ML-DFT-r2SCAN predicts that a (100)-oriented surface of GaBN2 [No. 122] (from the bulk band edges) has a valence band maximum below the vacuum level of 6.13 eV.

ML-r2SCAN+rVV10 predicts that monolayer SnSe2 on Mo(100) has an unrelaxed work of separation W_sep of 6.46 J m-2.

ML-DFT-HSE06 gives a (001)-oriented surface of SnOBr2 [No. 71] (from the bulk band edges) a valence band maximum below the vacuum level of 7.53 eV.

ML-DFT-r2SCAN gives a dilute Ta solute in Nb [Im-3m] a dissolution energy from the elemental solute of -0.01 eV.